Surrogate-model predictions

According to surrogate HSE06, Lu occupying one Hf site and Zr substituting for Hf on neighbouring sites in o-HfO2 (space group Pca21) has a binding energy (positive if they attract) (Fermi level at the conduction band's bottom) of -0.41 eV.

According to surrogate HSE06, a single C interstitial paired with an interstitial Mn atom at nearest-neighbour distance in silicon has a binding energy for E_F pinned at mid-gap of 2.13 eV.

According to ML-estimated HSE06, Ga on the In sublattice directly beside B at a site normally held by In in bixbyite In2O3 has a binding energy (positive if they attract) (Fermi level at the host's own trapped hole's level) of 0.1 eV.

At the ML-HSE06 level, the Nb-on-Al substitution next to a single Ge atom replacing Al in α-Al2O3 shows a binding energy at E_F = the conduction band's bottom of 0.05 eV.

According to estimated HSE06, a complex of substitutional Be on the Ga sublattice and a La_Ga substitution in β-Ga2O3 (space group C2/m) has a binding energy (positive if they attract) (Be_Ga(-1) + La_Ga(0) → Be_Ga–La_Ga(-1)) of 0.4 eV.

At the ML-estimated HSE06 level, the Cu_i-Si_i complex in α-quartz SiO2 shows a fixed-charge binding energy (q = +1) of 1.85 eV.

At the estimated HSE06 level, Mg substituting for Si next to Sn on the Si site in 3C-SiC shows a binding energy when E_F lies at the valence band's top of -0.06 eV.

At the ML-HSE06 level, F on O's site next to In on Zr's site in monoclinic ZrO2 shows a complex binding energy for total charge -2 of 0.75 eV.